Approximate values from a learned model for materials that may not exist (not simulated directly):

We ran ML-HSE06 hybrid DFT on amorphous As17Se83 (remark: a learned potential made the glass) and found that its estimated energy gap excluding band tails is 2.16 eV.

When a-Mg0.58Si0.42O1.02N0.27 is calculated with ML-r2SCAN meta-GGA (remark: a learned potential made the glass), the estimated E_g including tail states is 3.28 eV.

We ran ML-r2SCAN+D3 on amorphous Sb23Si16As8Se53 (remark: a learned potential made the glass) and found that its estimated energy gap excluding band tails is 1.69 eV.

We ran ML-r2SCAN meta-GGA on amorphous Pr55Si29Y9Sr7 oxide (remark: a learned potential made the glass) and found that its estimated E_g including tail states is 4.22 eV.

We ran ML-HSE06 hybrid DFT on a-Si0.62Mg0.28Ti0.1O1.38N0.23 (remark: a learned potential made the glass) and found that its estimated E_g including tail states is 3.70 eV.

When a-Ge0.65Ti0.35O2 is calculated with ML-HSE06 hybrid DFT (remark: a learned potential made the glass), the estimated E_g including tail states is 4.55 eV.

We ran ML-HSE06 hybrid DFT on amorphous Mg67Te33 oxynitride with 18% N (remark: a learned potential made the glass) and found that its estimated E_g including tail states is 3.30 eV.

We ran ML-HSE06 hybrid DFT on amorphous Al44Sc22Mg21Si13 oxide (remark: a learned potential made the glass) and found that its estimated E_g including tail states is 5.32 eV.